# Surrogate-model predictions for real and hypothetical materials

Si0.875Ge0.125/Al0.9375Ga0.0625As0.5P0.375Sb0.125 on GaAs(001) was studied in ML-HSE06 + spin-orbit coupling (remark: this method failed a lab check), where its hole barrier from the first layer into the second equals 0.37 eV.